Surrogate-model predictions

* 4H-SiC in P63mc, complex of Ga occupying one Si site and the Re-on-C substitution at nearest-neighbour separation: ML-HSE06 (remark: shallow levels aren't counted) +2/+1 level, VBM-referenced 1.58 eV
* monoclinic HfO2, Y on the Hf sublattice immediately neighbouring a single Li interstitial: estimated HSE06 binding energy (Fermi level at the conduction band's bottom) -0.02 eV
* α-Al2O3 in R-3c, nearest-neighbor pair of a C atom occupying an O site and an As atom occupying an O site: ML-estimated HSE06 binding energy (positive if they attract) (As_O(+3) + C_O(+4) → As_O–C_O(+7)) -0.87 eV
* monoclinic ZrO2 in P21/c, nearest-neighbour configuration of Be occupying one Zr site and the Y_Zr substitutional defect: ML-estimated HSE06 binding energy (positive if they attract) (Fermi level at the conduction band's bottom) -0.05 eV
* Hf0.5Zr0.5O2 in hafnia's polar orthorhombic form, with Hf and Zr in alternate (001) planes, yttrium substituting for hafnium paired with interstitial lithium: estimated HSE06 energy lowering upon pairing, Y_Hf(0) + Li_i(+1) → Y_Hf–Li_i(+1) 0.09 eV
* InGaZnO4 in P2/m, Se_O-Zn_Ga complex, an ordered alloy: ML-predicted HSE06 (remark: shallow levels aren't counted) +1/0 charge-state transition energy above the VBM 1.33 eV
* alpha-quartz SiO2, Al on Si's site next to Zn on Si's site: ML-predicted HSE06 binding energy (positive if they attract) (Al_Si(-1) + Zn_Si(-1) → Al_Si–Zn_Si(-2)) -0.3 eV
* GeO2 in P42/mnm, interstitial sulfur diffusion, rutile, charge +2: ML-predicted HSE06 activation energy for migration 1.54 eV